| compound | space group | method | result |
|---|---|---|---|
| ScMnNi4 | F-43m | ML-DFT (r2SCAN) | interband ε$_2$ at 1 eV 55.0 |
| sodium cerium fluoride Na2CeF6 | P-31m, #162 | ML-DFT (r2SCAN) | splitting of the top two valence bands 0.005 eV |